However they are worded, all statements below give machine-learned estimates of the named method's results, not calculations or measurements. Some random noise has been added.

Q: What is the ML-r2SCAN+rVV10 relaxed separation work (lower of the values for leaving the impurity on the film or on the substrate) for Pd(111) in contact with ZnWO4(010) (wolframite structure) across an interface containing Al at an areal density of 2.2 nm^-2 (remark: this method failed a lab check: a work of adhesion's change between two substrates)? A: 1.35 J/m2.
ML-r2SCAN relaxed work of separation for CuPd(110)/La2SiO5(-101) (X1 oxyorthosilicate structure) with 12.4 atoms/nm² of Si between film and substrate (remark: not checked against measurements): 0.39 J/m2.
Applied to Ge containing the Au interstitial attached to a complex of one vacancy and two Bi on adjoining lattice sites, ML-HSE06 gives the attachment energy (one extra neutral interstitial joining a neutral cluster, positive if bound) as about 3.37 eV.
In this work, the interfacial work of separation for the Sn(100)/ZrSiO4(101) (zircon structure) interface after the addition of B impurities at 9.6e14 cm⁻² (remark: not checked against measurements) at the ML-r2SCAN level is about 0.51 J/m².
